A fitted model's guesses for known or invented materials (not simulated directly):

## Fe4RhCu (space group I422)
ML-r2SCAN results
estimated E_g: 0.0 eV

## Gd8Ti4O19 (space group P-1)
ML-r2SCAN and HSE06 results
static dielectric constant ε_0: 25

## In0.9375Ga0.0625As/In0.625Al0.375As0.4375Sb0.5625 on InP(001)
ML-HSE06+SOC results
remark: this method failed a lab check
conduction-band edge of the second layer above that of the first layer: 0.8 eV

## cubic BaSnO3(110)/cubic SiGe(110) interface
ML-r2SCAN+rVV10 results
remark: this method failed a lab check
interfacial work of separation: 2.3 J/m2

## Ba6PtHf5O18 (space group R-3m), temperature: 300
ML-r2SCAN results
r2SCAN-BTE orientationally averaged lattice thermal conductivity at 300 K in the isotopically pure limit: 4 W/mK

## YNi2Ga2 (space group P4/nmm), neutral Ga vacancy, Ga-rich
ML-r2SCAN results
E_form: 2.0 eV

## glassy 89WO3·11ZrO2
ML-r2SCAN+rVV10 results
remark: a learned potential made the glass
elastic modulus (E): 41 GPa

## glassy 61.3Al2O3·19.8GeO2·10.8B2O3·8.1Y2O3
ML-r2SCAN+rVV10 results
remark: a learned potential made the glass
elastic modulus (E): 130 GPa

## La24Y16Mn3Au3 (space group Cm), neutral V_{Y}, Y-rich
ML-r2SCAN results
E_form: 1.1 eV

## Pm-3m CsPbCl3(110) on Fm-3m NaBr(100)
ML-r2SCAN+rVV10 results
remark: this method failed a lab check
interfacial work of separation: 0.3 J/m2

## Fe5InP (space group P4/mmm), (001)-oriented surface
ML-r2SCAN results
surface energy per unit area: 1.4 J/m2

## Li2Eu(CO3)2 (space group R-3m)
ML-r2SCAN results
electron effective mass: 1.0 m0